Properties predicted by machine learning for known or invented materials (not first-principles results).

ML-r2SCAN run on LaAuSi2 (P21/m) finished: ⟨ε_2^inter⟩ (800–2500 nm) = 35.3
ML-r2SCAN run on Bi4 Ir3 (R-3m) finished: wavelength of the dip in R(λ) = 457 nm
ML-r2SCAN run on Ba1 In6 Mg2 O12 (P-6) finished: largest piezoelectric shear constant d = 4.4 pC/N
ML-r2SCAN run on Co2 Pd1 Zn2 Zr4 (P1) finished: absolute value of the spin polarization at E_F = 1.0 %
ML-r2SCAN run on Zr3Cr2Tc7 (R-3m) finished: spin polarization P of the electric current = -1 %
ML-r2SCAN run on Co2 O7 Te2 (Fd-3m) finished: transverse wave speed c_T = 3.53 km s⁻¹
ML-r2SCAN run on Cu2 Ge12 Pt1 Rh12 Sr9 (I-43m) finished: Young's modulus = 114 GPa
ML-r²SCAN+rVV10 run on tungsten sulfoselenide (WSeS) (P6_3mc) finished: largest frequency gap in the phonon band structure = 64 cm^-1
ML-r2SCAN run on P1 Rb1 S2 (P6_3/mmc) finished: combined IR intensity of all vibrational modes = 744 km/mol
ML-r2SCAN run on Al3 Zr4 (R-3m) finished: bulk modulus B = 107 GPa
ML-r²SCAN+rVV10 run on C10H10CdCl2N2 (P2_1/c) finished: stiffness coefficient c66 = 5.7 GPa
ML-r2SCAN run on Co1 Zn3 (Pm-3m) finished: net magnetization = 0.001 μ_B/atom